Neural-network predictions (not first-principles results).

When Na2WO6Se (space group P2_13) is calculated with ML-r2SCAN meta-GGA, the maximum longitudinal piezoelectric stress coefficient is 0.30 C/m2.